Machine-learning estimates, not calculations

## I41/a BaWO4(001) on R-3m NaErS2(10-14)
ML-predicted r²SCAN+rVV10 results
interfacial work of separation: 0.77 J/m²

## CrO<sub>2</sub> (100) deposited on Sn (101)
ML-predicted r²SCAN+rVV10 results
interfacial work of separation: 1.15 J/m²